Surrogate-model predictions

{"formula": "GaSe(0001) (P-6m2) with a ScNi2(111) (Fd-3m) overlayer", "xc": "estimated r²SCAN+rVV10", "remark": "this method failed a lab check: work of separation", "work of separation [J/m²]": 1.38}
{"formula": "Al2O3(01-12) (R-3c) with a Mo3Te4(10-11) (R-3) overlayer", "xc": "estimated r²SCAN+rVV10", "remark": "this method failed a lab check: work of separation", "work of separation [J/m²]": 0.62}
{"formula": "PtCoO2(0001) (R-3m) with an Ac(111) (Fm-3m) overlayer", "xc": "estimated r²SCAN+rVV10", "work of separation [J/m²]": 5.16}
{"formula": "baryte-type BaSO4(100) with a Nb(110) overlayer", "xc": "estimated r²SCAN+rVV10", "remark": "this method failed a lab check: a work of adhesion's change between two substrates", "work of separation [J/m²]": 0.86}
{"formula": "Fd-3m LaRh2(100) on P63/mmc Hf(0001)", "xc": "estimated r²SCAN+rVV10", "work of separation [J/m²]": 4.14}
{"formula": "MgAl2O4(100) (Fd-3m) with a NbIr(100) (P4/mmm) overlayer", "xc": "estimated r²SCAN+rVV10", "remark": "this method failed a lab check: work of separation", "work of separation [J/m²]": 2.56}
{"formula": "MgBr2(0001) (P-3m1) with a NaErS2(0001) (R-3m) overlayer", "xc": "estimated r²SCAN+rVV10", "work of separation [J/m²]": 0.23}
{"formula": "V2C(010) (Pbcn) with a Mo(110) (Im-3m) overlayer", "xc": "estimated r²SCAN+rVV10", "work of separation [J/m²]": 5.04}